Estimates for ideal, clean interfaces

[ML-r2SCAN+rVV10] Sr(10-11) (P6₃/mmc)/Dy(10-11) (P6₃/mmc) interface: separation work = 1.16 J/m^2
[ML-r2SCAN+rVV10] YSi(111) (Cmcm)/Sr(0001) (P6₃/mmc) interface: separation work = 1.24 J/m^2
[ML-r2SCAN+rVV10] Pnma TlF3(101) on I-42d CuAlSe2(101): separation work = 1.37 J/m^2
[ML-r2SCAN+rVV10] P63/mcm Zr5Ge3(0001) on Fm-3m Na2S(111) (remark: this method failed a lab check: work of separation): separation work = 1.27 J/m^2
[ML-r2SCAN+rVV10] Cu(111) (Fm-3m)/SrGeTeO₆(0001) (P312) interface (remark: this method failed a lab check: work of separation): separation work = 0.43 J/m^2
[ML-r2SCAN+rVV10] P-6m2 NbN(10-10) on P4/mmm FeNi(001): separation work = 3.7 J/m^2
[ML-r2SCAN+rVV10] Sr(111) bonded to N-terminated TaN(10−12) (tungsten carbide type) (remark: this method has passed no lab check, and failed one on pairs that react): ideal work of separation (W_sep) = 2.14 J/m^2
[ML-r2SCAN+rVV10] PtSb(10-10) (P6₃/mmc)/TiAl₃(001) (I4/mmm) interface: separation work = 2.25 J/m^2
[ML-r2SCAN+rVV10] HfMo₂(110) (Fd-3m)/Ba₃SnO(110) (Pm-3m) interface: separation work = 1.7 J/m^2
[ML-r2SCAN+rVV10] P6/mmm TaB2(10-12) on Pm-3m AuZn(100): separation work = 3.58 J/m^2
[ML-r2SCAN+rVV10] HfS₃(001) (P2₁/m)/AgCoO₂(0001) (P6₃/mmc) interface: separation work = 1.02 J/m^2
[ML-r2SCAN+rVV10] MnAl(001) (P4/mmm)/InS(100) (Pnnm) interface (remark: this method failed a lab check: work of separation): separation work = 2.03 J/m^2
[ML-r2SCAN+rVV10] Hf₃Al₃C₅(0001) (P6₃/mmc)/ZrNi₃(0001) (P6₃/mmc) interface: separation work = 3.27 J/m^2
[ML-r2SCAN+rVV10] CaHBr(001) (P4/nmm)/CuGaO₂(01-12) (R-3m) interface: separation work = 0.29 J/m^2
[ML-r2SCAN+rVV10] LaRu₂(110) (Fd-3m)/SiC(110) (F-43m) interface (remark: this method failed a lab check: work of separation): separation work = 3.63 J/m^2
[ML-r2SCAN+rVV10] Al(111) bonded to scheelite-type CaWO₄(112) (remark: this method failed a lab check: a work of adhesion's change between two substrates): ideal work of separation (W_sep) = 0.65 J/m^2
[ML-r2SCAN+rVV10] KSnAs(10-10) (P6₃mc)/MnTe(10-10) (P6₃/mmc) interface: separation work = 0.66 J/m^2
[ML-r2SCAN+rVV10] ThRh₃(100) (Pm-3m)/ZrS(001) (P4/nmm) interface: separation work = 2.61 J/m^2
[ML-r2SCAN+rVV10] Ru₇B₃(10-10) (P6₃mc)/Nb₃Au(100) (Pm-3n) interface: separation work = 5.08 J/m^2
[ML-r2SCAN+rVV10] MgBe₂N₂(0001) (P-3m1)/HfO₂(010) (Pbca) interface: separation work = 1.48 J/m^2
[ML-r2SCAN+rVV10] Ni₃B(010) (Pnma)/TmTl(111) (Pm-3m) interface: separation work = 3.63 J/m^2
[ML-r2SCAN+rVV10] TaB(010) (Cmcm)/TaP(101) (I4₁md) interface: separation work = 4.54 J/m^2
[ML-r2SCAN+rVV10] CoAl₂O₄(100) (Fd-3m)/AlO₂H(100) (Pnma) interface: separation work = 0.99 J/m^2
[ML-r2SCAN+rVV10] P-62m TaN(11-20) on R-3m Bi(01-12): separation work = 0.68 J/m^2